## Ca3 O1 Si1 (Imma, #74), Ag-for-Si substitution (Ag_Si)
ML-r²SCAN with HSE06 band edges results
remark: further charges may be stable
(0/-) level relative to the valence band maximum: 0.28 eV

## amorphous Zn45Ge20Hf17Ga18 oxide
ML-r²SCAN+rVV10 results
remark: a learned potential made the glass
ΔE_form: -2.14 eV per atom